At the ML-r2SCAN+rVV10 with HSE06 band edges level, Ca(111) on LaScO3(010) (orthorhombic perovskite structure) shows an n-type Schottky barrier of 1.59 eV.
At the ML-r2SCAN+rVV10 with HSE06 band edges level, Cu(001) on ZnWO4(010) (wolframite structure) shows an n-type Schottky barrier of 0.53 eV.
At the ML-r2SCAN+rVV10 with HSE06 band edges level, TiN(001) on ZrO2(001) (baddeleyite structure) shows an n-type Schottky barrier of 0.87 eV.
According to ML-r2SCAN+rVV10 with HSE06 band edges, CuPd(110) on a Ta<sub>3</sub>N<sub>5</sub>(110) substrate has an n-type Schottky barrier of 0.62 eV.
According to ML-r2SCAN+rVV10 with HSE06 band edges, W(110) on a LaAlO<sub>3</sub>(10−14) substrate has an n-type Schottky barrier of 1.35 eV.
At the ML-r2SCAN+rVV10 with HSE06 band edges level, Pb(001) on an YTaO<sub>4</sub>(010) substrate shows an n-type Schottky barrier of 1.06 eV.
At the ML-r2SCAN+rVV10 with HSE06 band edges level, Pt(001) on SnO2(100) (rutile structure) shows an n-type Schottky barrier of 0.15 eV.
At the ML-r2SCAN+rVV10 with HSE06 band edges level, Ag(001) on GaPO4(01−12) (berlinite structure) shows an n-type Schottky barrier of 2.44 eV.
According to ML-r2SCAN+rVV10 with HSE06 band edges, Co(0001) on a CdF<sub>2</sub>(110) substrate has an n-type Schottky barrier of 0.65 eV.
At the ML-r2SCAN+rVV10 with HSE06 band edges level, CuZn(110) on MgAl2O4(001) (spinel structure) shows an n-type Schottky barrier of 3.49 eV.
At the ML-r2SCAN+rVV10 with HSE06 band edges level, Sn(100) on a Ta<sub>3</sub>N<sub>5</sub>(011) substrate shows an n-type Schottky barrier of 0.00 eV.
According to ML-r2SCAN+rVV10 with HSE06 band edges, Ir(001) on Sr2TiO4(001) (K2NiF4 structure) has an n-type Schottky barrier of 0.70 eV.
At the ML-r2SCAN+rVV10 with HSE06 band edges level, CoAl(110) on a WO<sub>3</sub>(010) substrate shows an n-type Schottky barrier of -0.10 eV.
According to ML-r2SCAN+rVV10 with HSE06 band edges, Ce(001) on ZrO2(−111) (baddeleyite structure) has an n-type Schottky barrier of 0.88 eV.
At the ML-r2SCAN+rVV10 with HSE06 band edges level, Cu3Au(111) on Bi2O3(010) (bismite structure) shows an n-type Schottky barrier of 1.33 eV.
According to ML-r2SCAN+rVV10 with HSE06 band edges, Rh(111) on a ZnWO<sub>4</sub>(010) substrate has an n-type Schottky barrier of 0.81 eV.
According to ML-r2SCAN+rVV10 with HSE06 band edges, CoAl(110) on SiO2(0001) (quartz structure) has an n-type Schottky barrier of 2.91 eV.
At the ML-r2SCAN+rVV10 with HSE06 band edges level, Ga(010) on a Li<sub>2</sub>O(111) substrate shows an n-type Schottky barrier of 5.30 eV.
According to ML-r2SCAN+rVV10 with HSE06 band edges, Pt(111) on a LiTaO<sub>3</sub>(11−20) substrate has an n-type Schottky barrier of 2.08 eV.
At the ML-r2SCAN+rVV10 with HSE06 band edges level, Pt3Sn(111) on CdF2(110) (fluorite structure) shows an n-type Schottky barrier of 1.22 eV.
At the ML-r2SCAN+rVV10 with HSE06 band edges level, Rh(111) on C(111) (diamond structure) shows an n-type Schottky barrier of 4.01 eV.
According to ML-r2SCAN+rVV10 with HSE06 band edges, RuAl(110) on a SnO<sub>2</sub>(110) substrate has an n-type Schottky barrier of -0.24 eV.
At the ML-r2SCAN+rVV10 with HSE06 band edges level, Li(110) on a MgWO<sub>4</sub>(010) substrate shows an n-type Schottky barrier of 0.42 eV.
At the ML-r2SCAN+rVV10 with HSE06 band edges level, Pd(111) on a rutile-type GeO<sub>2</sub>(110) substrate shows an n-type Schottky barrier of 0.92 eV.
At the ML-r2SCAN+rVV10 with HSE06 band edges level, Tl(0001) on a Ta<sub>2</sub>O<sub>5</sub>(100) substrate shows an n-type Schottky barrier of 0.36 eV.
According to ML-r2SCAN+rVV10 with HSE06 band edges, Pd(111) on a BaO-ended BaTiO<sub>3</sub>(001) substrate has an n-type Schottky barrier of 2.38 eV.
According to ML-r2SCAN+rVV10 with HSE06 band edges, Cu(001) on a ZnTiO<sub>3</sub>(0001) substrate has an n-type Schottky barrier of 1.83 eV.
At the ML-r2SCAN+rVV10 with HSE06 band edges level, Sn(100) on a ZrSiO<sub>4</sub>(101) substrate shows an n-type Schottky barrier of 2.75 eV.
According to ML-r2SCAN+rVV10 with HSE06 band edges, Al(111) on a PbF<sub>2</sub>(110) substrate has an n-type Schottky barrier of 1.77 eV.
According to ML-r2SCAN+rVV10 with HSE06 band edges, Mo(110) on a CuAlO<sub>2</sub>(01−12) substrate has an n-type Schottky barrier of 1.82 eV.
At the ML-r2SCAN+rVV10 with HSE06 band edges level, Zn(0001) on a LiF(001) substrate shows an n-type Schottky barrier of 5.94 eV.
According to ML-r2SCAN+rVV10 with HSE06 band edges, Nb(110) on a Si<sub>2</sub>N<sub>2</sub>O(110) substrate has an n-type Schottky barrier of 3.62 eV.